Estimates from a network trained on simulations for possibly hypothetical materials

Compound	Space group	Method	Plasma frequency [eV]
Hf2Ge	Pm-3, cubic	ML-r2SCAN	3.5